These calculated values have been blurred a little, so none is exact

According to approximate HSE06 hybrid DFT, Be on Si's site next to Mg on Si's site in 4H-SiC (P63mc) has an Eb for Be_Si^- + Mg_Si^0 -> (Be_Si–Mg_Si)^- (positive = bound) of 0.77 eV.
According to approximate HSE06 hybrid DFT, Ti substituting for Hf paired with Y substituting for Hf in HZO (No. 7) (an ordered alloy) has an Eb for Ti_Hf^2- + Y_Hf^- -> (Ti_Hf–Y_Hf)^3- (positive = bound) of -0.67 eV.